A fitted model's guesses for materials that may not exist.

compound & functional & valence band offset ΔE$_{v}$ (positive if lower in the substrate) [eV] \\
\hline
Pnma ThS2(100) on P63mc ZnO(10-10) & ML-r2SCAN+rVV10 with HSE06 band edges & 1.09 \\
MgO(100)/trigonal La$_{2}$O$_{3}$(01$\bar{1}$1) interface & ML-r2SCAN+rVV10 with HSE06 band edges & -0.12 \\
MgRh$_{2}$O$_{4}$(111)/Mg$_{2}$Ge(111) interface & ML-r2SCAN+rVV10 with HSE06 band edges & -2.16 \\
MgI$_{2}$(0001)/CuGaS$_{2}$(110) interface & ML-r2SCAN+rVV10 with HSE06 band edges & -0.78 \\
P2/c ScNbO4(010) on P42/mnm SnO2(100), fit 2 & ML-r2SCAN+rVV10 with HSE06 band edges & 0.16 \\
monoclinic BiVO$_{4}$(010)/PbZrO$_{3}$(001) interface & ML-r2SCAN+rVV10 with HSE06 band edges & -0.59 \\
LaYO$_{3}$(001)/cubic GaN(100) interface & ML-r2SCAN+rVV10 with HSE06 band edges & -1.42 \\
BiPO$_{4}$(10$\bar{1}$0)/YN(100) interface & ML-r2SCAN+rVV10 with HSE06 band edges & -2.79 \\
Fm-3m Mg2Ge(111) on R-3c NaNO3(10-14) & ML-r2SCAN+rVV10 with HSE06 band edges & 4.70 \\
Cs$_{2}$PtC$_{2}$(10$\bar{1}$0)/TiO$_{2}$(100) [P4$_{2}$/mnm] interface, coincidence cell 2 & ML-r2SCAN+rVV10 with HSE06 band edges & 3.08 \\
ZnSnSb$_{2}$(110)/BiCuS$_{2}$(100) interface & ML-r2SCAN+rVV10 with HSE06 band edges & 0.82 \\
Pbam Bi2Al4O9(001) on Cmm2 V2MoO8(010) & ML-r2SCAN+rVV10 with HSE06 band edges & 0.45 \\
CaMg$_{2}$N$_{2}$(0001)/BaMg$_{2}$P$_{2}$(0001) interface, coincidence cell 3 & ML-r2SCAN+rVV10 with HSE06 band edges & -0.10 \\
MoSe$_{2}$(0001)/As$_{2}$O$_{5}$(101) interface & ML-r2SCAN+rVV10 with HSE06 band edges & 2.82 \\
BeSe(110)/Nb$_{2}$O$_{5}$(100) interface & ML-r2SCAN+rVV10 with HSE06 band edges & 3.00 \\
NaYS$_{2}$(0001)/Ba$_{3}$V$_{2}$O$_{8}$(0001) interface & ML-r2SCAN+rVV10 with HSE06 band edges & 1.59 \\
CaWO$_{4}$(001)/Cs$_{2}$O(10$\bar{1}$4) interface & ML-r2SCAN+rVV10 with HSE06 band edges & -3.89 \\
Pnma SrY2O4(100) on R-3m Bi2Se3(0001) & ML-r2SCAN+rVV10 with HSE06 band edges & 0.00 \\
P21/m Zn3Mo2O9(10-2) on Fm-3m MgO(100) & ML-r2SCAN+rVV10 with HSE06 band edges & -0.28 \\
CuGaS$_{2}$(101)/BeTe(110) interface & ML-r2SCAN+rVV10 with HSE06 band edges & -0.47 \\
SnS$_{2}$(0001)/InF$_{3}$(0001) interface & ML-r2SCAN+rVV10 with HSE06 band edges & 3.27 \\
LiCl(100)/cubic LaAlO$_{3}$(100) interface, coincidence cell 2 & ML-r2SCAN+rVV10 with HSE06 band edges & -0.42 \\
Sb$_{2}$S$_{3}$(100)/Rb$_{2}$PtS$_{2}$(001) interface & ML-r2SCAN+rVV10 with HSE06 band edges & -1.32 \\
F-43m SiC(110) on Pm-3m CsBr(100) & ML-r2SCAN+rVV10 with HSE06 band edges & 1.62 \\